Estimates, from a fitted model

Columns: ML-estimated polycrystalline shear modulus [gigapascals]; ML-estimated melting point T_m [K]; ML-estimated formation enthalpy [eV atom⁻¹]
ScTa0.9Ba0.1Co2Sb2 | 76 1700 -0.64
ZrNiGe | 87 1900 -0.84
Ga2BH9N | 6.5 380 -0.13
Cu3Pb | 33.8 980 0.06
hexagonal Al5Fe2 (P63/mmc) | 80 1400 -0.26
Mn0.81Ni0.19 | 71 1400 -0.10
Mo0.99V0.01 | 126 2800 -0.03
V2Sb2Pt2N2O9 | 24.9 1000 -1.30
Rb2CoMo2H4O10 | 14.5 860 -1.69
CdCl2O6 | 10.9 530 -0.38
Mn2Si0.3AlB1.7 | 104 1600 -0.40
DyIrC | 68 2300 -0.64
CrGe2 | 85 1200 -0.04
Mn2AuB2 | 89 1600 -0.22
Ba0.4Mg1.6Sn0.2Ge0.79Sb0.01 | 36.3 1300 -0.47
Al0.8Fe0.0632Co6.2568W0.88 | 101 1600 -0.10